Machine-learning estimates, not calculations

- GaN, Fe interstitial paired with F incorporated on the N sublattice: ML-estimated HSE06 binding energy ((F_{N}-Feᵢ)•••• from F_{N}•• + Feᵢ••, energy released on pairing) -1.85 eV